Machine-learning estimates, not calculations

{"compound": "Pm-3m TlCl(110) on Fm-3m LiF(100)", "method": "ML-predicted r²SCAN+rVV10", "work of separation [J/m²]": 0.3}
{"compound": "Al(111)/PrH₂(110)", "method": "ML-predicted r²SCAN+rVV10", "work of separation [J/m²]": 1.3}
{"compound": "In(110)/CoB(001)", "method": "ML-predicted r²SCAN+rVV10", "work of separation [J/m²]": 2.6}
{"compound": "Cmc21 Rb2Se3(010) on I-42d ZnGeAs2(100)", "method": "ML-predicted r²SCAN+rVV10", "work of separation [J/m²]": 0.6}
{"compound": "Pt₃Ge(101)/NbSi₂(10-10)", "method": "ML-predicted r²SCAN+rVV10", "work of separation [J/m²]": 3.6}
{"compound": "YPt₃(111)/CaGa₄O₇(110)", "method": "ML-predicted r²SCAN+rVV10", "remark": "this method failed a lab check: work of separation", "work of separation [J/m²]": 2}
{"compound": "Hf₃Si₂(110)/HfGe₂(010)", "method": "ML-predicted r²SCAN+rVV10", "work of separation [J/m²]": 4}
{"compound": "ZrGe(110)/SiGe(110)", "method": "ML-predicted r²SCAN+rVV10", "remark": "this method failed a lab check: work of separation", "work of separation [J/m²]": 2.1}
{"compound": "CuTe(001)/KErS₂(0001)", "method": "ML-predicted r²SCAN+rVV10", "remark": "this method failed a lab check: work of separation", "work of separation [J/m²]": 0.2}
{"compound": "P63/mmc Hf(0001) on P63/mmc PdTe(0001)", "method": "ML-predicted r²SCAN+rVV10", "work of separation [J/m²]": 3.4}
{"compound": "Ibam V6Si5(110) on I4/m Hf5Te4(110)", "method": "ML-predicted r²SCAN+rVV10", "work of separation [J/m²]": 1.7}
{"compound": "YB₂(10-11)/NaCl(110)", "method": "ML-predicted r²SCAN+rVV10", "remark": "this method failed a lab check: work of separation", "work of separation [J/m²]": 0.6}